Compound	Symmetry	Functional	Birefringence
Ba2LaRuO6	C2/m	ML-r2SCAN+U and HSE06	0.02
Ba8RhP3Cl4	R-3m	ML-hybrid DFT (HSE06)	0.12